Surrogate-model predictions

Formula & Symmetry & Case & Theory & Remark & Result \\
\hline
hafnium oxide HfO₂ & Pca2₁, #29 & complex of a substitutional tantalum impurity at the hafnium site and a substitutional cadmium impurity at the hafnium site & ML-estimated hybrid DFT (HSE06) & - & Eb (positive = bound) for (Cd_Hf-Ta_Hf)′′′′ from Cd_Hf′′ + Ta_Hf′′ -0.29 eV \\
SiC & F-43m & Zr migration by the interstitial mechanism, 3C, charge +1 & ML-estimated DFT (r2SCAN) & - & migration barrier 1.96 eV \\
HfZrO4 & Pc & Au migration by the interstitial mechanism, ordered ferroelectric, charge +1 & ML-estimated DFT (r2SCAN) & - & migration barrier 1.23 eV \\
indium gallium zinc oxide InGaZnO₄ & P2/m, #10 & complex of a zinc-site vacancy and a substitutional potassium impurity at the indium site, modeled as an ordered alloy & ML-predicted hybrid DFT (HSE06) & shallow levels aren't counted & trap level Et − Ev (3−/4−) 2.13 eV \\
α-quartz GeO₂ & P3₁21, #152 & complex of a substitutional titanium impurity at the germanium site and a substitutional lanthanum impurity at the germanium site & ML-predicted hybrid DFT (HSE06) & - & Eb (positive = bound) for neutral defects 0.49 eV \\
quartz (SiO₂) & P3₂21, #154 & complex of interstitial sodium and a substitutional tellurium impurity at the oxygen site & surrogate hybrid DFT (HSE06) & shallow levels aren't counted & trap level Et − Ev (+/−) 6.06 eV \\
wurtzite GaN & P63mc & Fe on Ga's site next to interstitial O & ML-estimated hybrid DFT (HSE06) & - & Eb (positive = bound) for (Fe_Ga-Oᵢ)× from Fe_Ga× + Oᵢ× 0.21 eV \\
theta-Al₂O₃ & C2/m, #12 & complex of a substitutional sodium impurity at the aluminum site and a substitutional lanthanum impurity at the aluminum site & ML-hybrid DFT (HSE06) & shallow levels aren't counted & trap level Et − Ev (−/2−) 1.83 eV \\
monoclinic ZrO₂ & - & complex of a substitutional indium impurity at the zirconium site and a substitutional germanium impurity at the zirconium site & surrogate hybrid DFT (HSE06) & shallow levels aren't counted & acceptor ionization energy (0/−) 0.86 eV \\
tetragonal SrTiO3 & I4/mcm & Al on Sr's site next to Ga on Ti's site & estimated hybrid DFT (HSE06) & - & Eb (positive = bound) for neutral defects 3.05 eV \\
zinc-blende Si₀.₅Ge₀.₅ & - & complex of a substitutional sulfur impurity at the silicon site and a substitutional magnesium impurity at the germanium site, modeled as an ordered alloy & ML-estimated hybrid DFT (HSE06) & - & Eb (positive = bound) for (Mg_Ge-S_Si)× from Mg_Ge′′ + S_Si•• 2.16 eV \\
β-Ga2O3 & C2/m & interstitial Co next to interstitial F & surrogate hybrid DFT (HSE06) & - & Eb (positive = bound) for Fermi level at the host's own trapped hole's level 0.01 eV \\
gallium phosphide GaP & - & complex of interstitial vanadium and a substitutional titanium impurity at the gallium site & ML-hybrid DFT (HSE06) & shallow levels aren't counted & trap depth Ec − Et (0/−) 0.17 eV \\
zinc oxide ZnO & - & complex of a substitutional copper impurity at the zinc site and a substitutional beryllium impurity at the zinc site & ML-estimated hybrid DFT (HSE06) & shallow levels aren't counted & trap level Et − Ev (+/0) 0.2 eV \\
wurtzite AlN & P63mc & Ge on Al's site next to Sr on Al's site & estimated hybrid DFT (HSE06) & - & Eb (positive = bound) for Fermi energy at the valence band edge -0.27 eV \\
h-BN & P6₃/mmc, #194 & complex of interstitial sodium and a nitrogen-site vacancy & estimated hybrid DFT (HSE06) & - & Eb (positive = bound) for Fermi energy at the conduction band edge 2.56 eV \\